Surrogate-model predictions

- Tl(0001) coating on Ti-terminated Ti2SnC(0001): ML-r2SCAN+rVV10 (remark: this method has passed no lab check, and failed one on pairs that react) work of separation 2.3 J/m²
- P63mc Ru7B3(0001) on P63/mmc Li3P(10-10): ML-r2SCAN+rVV10 (remark: this method failed a lab check: work of separation) work of separation 2.6 J/m²